Approximate values from a learned model for known or invented materials:

SrY2S4 [Cmcm], F on S's site by ML-HSE06 (remark: further charges may be stable) → transition level above valence band (+1/0) 2.2 eV
Sn7La23O40 [C2/m, no. 12] by ML-r²SCAN+rVV10 → formation energy -3.3 eV/atom
Sc2TlS (10-17) [R-3m, no. 166] by ML-r2SCAN → surface energy 0.9 J/m2
CaAu6 [C2/c] by ML-r2SCAN → resistivity at 300 K 14 μΩ cm
C15H18F2O4 [P41] by ML-r²SCAN+rVV10 → formation energy -0.4 eV/atom
Te6Si5 (110) [Ibam, no. 72] by ML-r2SCAN → work function 4.7 eV
Na4PtIn (0001) [P6_3/mmc, no. 194] by ML-RPBE → adsorption energy of OH by RPBE -0.9 eV
MgAlAsSe [Pca2_1, no. 29] by ML-r²SCAN+rVV10 → estimated band gap 2.7 eV
PdSe2 monolayer supported on Pt (100) by ML-r²SCAN+rVV10 with HSE06 band edges (remark: this method failed a lab check) → electron barrier 1.0 eV
hexagonal Re (0001) on top of rhombohedral Ga2O3 (0001) by ML-r²SCAN+rVV10 with HSE06 band edges (remark: this method failed a lab check) → electron barrier 1.0 eV
Ba2PdSn3 (10-11) [P6/mmm, no. 191] by ML-r2SCAN → work function 2.8 eV
Au (001) in contact with MgTiO3 (10−14) by ML-r²SCAN+rVV10 with HSE06 band edges → electron barrier 1.7 eV
GaMg electrode on a-ZrO2 by ML-r2SCAN (remark: a learned potential made the glass; this method failed a lab check) → effective work function 3.6 eV
Cu2SiO4 [Pnma, no. 62], vacancy-mediated Cu self-diffusion, ion charge: 2, path: the easiest by ML-r²SCAN on a learned potential's paths → migration barrier 1.1 eV
MoTe2 monolayer supported on ZrSiS by ML-r²SCAN+rVV10 → unrelaxed work of separation 0.3 J/m²
ZnN8O4Cl4·4H2O [P-1, no. 2] by ML-r²SCAN+rVV10 (remark: without LO-TO splitting) → highest zone-center phonon 3679 cm-1
copper(II) tantalate [C2/m, no. 12] by ML-r2SCAN (remark: without LO-TO splitting) → highest zone-center phonon 868 cm-1
Cu2Si2Ge5Rh6O22 [Pma2, no. 28] by ML-r²SCAN+U → shear modulus 63 GPa
Cu2ScZn [R-3m, no. 166] by ML-r²SCAN+rVV10 → estimated band gap 0.0 eV
Co2HgGeS4 [I-42m, no. 121], Mg replacing Co, under the most favorable growth conditions for the defect by ML-r²SCAN with HSE06 band edges (remark: further charges may be stable) → formation energy with Fermi level in mid gap 0.4 eV
NaLiGe2S4 [P-1, no. 2] by ML-r2SCAN → estimated band gap 2.3 eV
stack with a mixed oxide of dysprosium (75%) and yttrium (25%) between amorphous SiO2 and amorphous HfO2 by ML-r2SCAN (remark: a learned potential made the glass; this method failed a lab check; the HfO2 is largely crystalline) → threshold shift -0.39 V
Mg2Zn4CdHg3S12 [P-1, no. 2] by ML-r2SCAN → bulk modulus 56 GPa
YPtIn2 [Pnma, no. 62] by ML-r2SCAN → estimated band gap 0.0 eV